Task: estimate the ML-r2SCAN+rVV10 with HSE06 band edges result for P4_2/mnm IrO2(110) deposited on Fd-3m Si(111) (remark: this method failed a lab check).
Answer: electron barrier 0.7 eV

Q: What does ML-r2SCAN+rVV10 with HSE06 band edges give for Fm-3m NdSe(100) deposited on I-42d AgAlTe2(103) (remark: this method failed a lab check; 4f levels left out)?
A: The electron barrier is 0.9 eV.

Q: What does ML-r2SCAN+rVV10 with HSE06 band edges give for Fm-3m Ca(111) deposited on Pbam Bi2Al4O9(010) (remark: this method failed a lab check)?
A: The electron barrier is 0.4 eV.

Task: estimate the ML-r2SCAN+rVV10 with HSE06 band edges result for P42/mnm MoO2(001) on Fm-3m RbF(100) (remark: this method failed a lab check).
Answer: electron barrier 1.6 eV

Q: What does ML-r2SCAN+rVV10 with HSE06 band edges give for P-6m2 MoP(10-11) deposited on P6_3/mmc WS2(0001) (remark: this method failed a lab check)?
A: The electron barrier is 0.6 eV.

Task: estimate the ML-r2SCAN+rVV10 with HSE06 band edges result for P2_1/m ZrTe3(001) deposited on P-3m1 CaZn2As2(10-11) (remark: this method failed a lab check).
Answer: electron barrier 1.5 eV

Task: estimate the ML-r2SCAN+rVV10 with HSE06 band edges result for Fm-3m Ag(100) deposited on P-3m1 CaCd2P2(0001) (remark: this method failed a lab check).
Answer: electron barrier 1.0 eV

Q: What does ML-r2SCAN+rVV10 with HSE06 band edges give for P6_3mc MoN(10-10) deposited on R-3m B(10-11) (remark: this method failed a lab check)?
A: The electron barrier is 1.4 eV.

Task: estimate the ML-r2SCAN+rVV10 with HSE06 band edges result for Fm-3m TaC(100) on Fd-3m La2Sn2O7(100) (remark: this method failed a lab check).
Answer: electron barrier 0.9 eV

Task: estimate the ML-r2SCAN+rVV10 with HSE06 band edges result for Pmmn Cu3Al(001) deposited on Pnna GeAsSe(001) (remark: this method failed a lab check).
Answer: electron barrier 0.9 eV

Task: estimate the ML-r2SCAN+rVV10 with HSE06 band edges result for P6_3/m Nb3Te4(10-10) deposited on C2/c CaGa4O7(100) (remark: this method failed a lab check).
Answer: electron barrier 1.0 eV

Q: What does ML-r2SCAN+rVV10 with HSE06 band edges give for P6_3/mmc Cr2AlC(0001) deposited on P6_3/m Sr3GaN3(0001) (remark: this method failed a lab check)?
A: The electron barrier is -0.4 eV.

Task: estimate the ML-r2SCAN+rVV10 with HSE06 band edges result for P63/mmc Mg(10-11) on C2/c YNbO4(010) (remark: this method failed a lab check).
Answer: electron barrier 0.4 eV

Task: estimate the ML-r2SCAN+rVV10 with HSE06 band edges result for P6/mmm YB2(10-11) deposited on F-43m BAs(110) (remark: this method failed a lab check).
Answer: electron barrier 1.4 eV

Q: What does ML-r2SCAN+rVV10 with HSE06 band edges give for P42/nmc Nb4O5(101) on Pbcn MgTe2O5(010) (remark: this method failed a lab check)?
A: The electron barrier is 1.6 eV.

Q: What does ML-r2SCAN+rVV10 with HSE06 band edges give for Fd-3m PrPt2(111) deposited on Fm-3m Cs2PbCl6(111) (remark: this method failed a lab check; 4f levels left out)?
A: The electron barrier is -0.4 eV.